{"compound": "Pt (100) on a CaIn2P2 (0001) substrate, coincidence cell 2", "method": "ML-r2SCAN+rVV10", "remark": "this method failed a lab check", "separation work [J/m2]": 3.46}
{"compound": "ordered ZnSe0.8S0.2", "space_group": "P3m1, trigonal", "method": "ML-DFT-r2SCAN", "bulk modulus B0 [GPa]": 66}
{"compound": "bilayer of HfTeSe4", "method": "ML-r2SCAN+rVV10", "remark": "this method failed a lab check", "interfacial work of separation [J/m2]": 0.276}
{"compound": "PdMnFeS4", "space_group": "Cm, monoclinic", "method": "ML-r2SCAN, quasi-harmonic to first order", "mean linear thermal expansion coefficient at 300 K from r2SCAN [ppm/°C]": 13.5}
{"compound": "Pt3Tl", "space_group": "I4/mmm, tetragonal", "system": "(114) facet", "method": "ML-DFT-r2SCAN", "γ_surf [J/m2]": 1.12}
{"compound": "Pa-3 FeS2(100) on Pmc21 AlInN2(010) [wurtzite (10-10)]", "method": "ML-r2SCAN+rVV10", "remark": "this method failed a lab check", "separation work [J/m2]": 1.42}
{"compound": "Na2SeO4", "space_group": "Fddd", "system": "at 300 K", "method": "ML-DFT-r2SCAN", "kL (no isotope scattering) [W m⁻¹ K⁻¹]": 1.78}
{"compound": "TlNi on amorphous SiO2", "method": "ML-DFT-r2SCAN", "remark": "a learned potential made the glass", "unrelaxed interfacial separation energy per unit area [J/m2]": 0.05}
{"compound": "AuNi on amorphous ZrO2, with 2 interfacial O atoms per nm²", "method": "ML-DFT-r2SCAN", "remark": "a learned potential made the glass", "unrelaxed interfacial separation energy per unit area [J/m2]": 1.87}
{"compound": "Na2LiLuAs2", "space_group": "Ibam", "method": "ML-DFT-HSE06", "predicted energy gap [eV]": 1.82}
{"compound": "Li2YAu4", "space_group": "I4/mmm", "method": "ML-DFT-r2SCAN", "bulk modulus B0 [GPa]": 79}
{"compound": "Hf₁₈.₄Sn₁₁.₃Mg₂.₄Zr₂O₆₅.₉ glass", "method": "ML-r2SCAN+rVV10", "remark": "a learned potential made the glass", "dens. [g/cc]": 7.94}
{"compound": "CaCoGa", "space_group": "Imma, orthorhombic", "method": "ML-r2SCAN, quasi-harmonic to first order", "mean linear thermal expansion coefficient at 300 K from r2SCAN [ppm/°C]": 17.2}
{"compound": "AgZn3InS5", "space_group": "P1", "system": "Ag vacancy, in the growth that favours it most", "method": "ML-r2SCAN with HSE06 band edges", "remark": "further charges may be stable", "ΔHf (EF = E_VBM + Eg/2) [eV]": 0.31}
{"compound": "Ag4AlTe2I3", "space_group": "I-4m2", "method": "ML-DFT-r2SCAN", "electronic contribution to the dielectric constant from r2SCAN": 5.83}
{"compound": "BaSO4 (barium sulfate)", "space_group": "Cmcm, orthorhombic", "system": "Br at the O position (Br_{O})", "method": "ML-DFT-HSE06", "remark": "further charges may be stable", "(0/+) level relative to the valence band maximum [eV]": 3.54}